Estimates, from a fitted model

ML-estimated volume per atom [Å³/atom]:
CsInSe<sub>1.94</sub>Te<sub>0.06</sub> is 35.8
Ca<sub>2</sub>CeNbO<sub>6</sub> is 13.57
H<sub>5</sub>C<sub>8</sub>N<sub>4</sub>F is 10.44
PtCuGe is 14.20
Rb<sub>2</sub>ZnBi<sub>2</sub>Se<sub>5</sub> is 30.6
Nd<sub>10</sub>Te<sub>19</sub> is 29.9
ZrH<sub>12</sub>N<sub>4</sub>F<sub>8</sub> is 8.64
Ba<sub>4</sub>Fe<sub>2</sub>I<sub>5</sub>O<sub>4</sub> is 28.0
Cs<sub>7</sub>H<sub>12</sub>Pt<sub>4</sub>C<sub>16</sub>N<sub>16</sub>O<sub>6</sub> is 17.28
N<sub>4</sub>CoSi<sub>3</sub> is 10.08
Li<sub>2</sub>Al<sub>6</sub>S<sub>13</sub> is 19.21
Pr3Ga5O12 is 12.51
monoclinic KDyV<sub>4</sub>O<sub>12</sub> (C2/c, no. 15) is 14.78
Zr<sub>3</sub>Ge<sub>2</sub> is 19.36
Ge<sub>3</sub>Sb<sub>3</sub>Ir<sub>2</sub> is 21.1
Gd<sub>2</sub>InCo<sub>2</sub> is 20.9
K<sub>2</sub>Sn<sub>2.4</sub>Pb<sub>1.6</sub>O<sub>9</sub> is 15.24
Tl0.8K0.2CdF3 is 16.80
Ba<sub>2</sub>MnGaO<sub>5</sub> is 15.34
Nb<sub>0.75</sub>Ti<sub>0.25</sub>Se<sub>2</sub> is 21.4
monoclinic CsCoC<sub>6</sub>O<sub>4</sub>F<sub>8</sub> (C2/c, no. 15) is 15.09
orthorhombic CsScZnSe<sub>3</sub> (Cmcm, no. 63) is 27.9
Eu<sub>3</sub>LaTi<sub>4</sub>O<sub>12</sub> is 12.10
NaY<sub>3</sub>S<sub>7</sub>Ge is 20.6